Machine-learning estimates for real and hypothetical materials (not simulated directly):

tetragonal Rh5Mg2GeSi2 (P4/mbm, no. 127) by ML-DFT-r2SCAN → predicted electronic band gap 0.0 eV